Estimates for ideal, clean interfaces

[surrogate r²SCAN+rVV10] A15 W(100) on a TaGe2(10-10) substrate: work of separation = 4.76 J/m2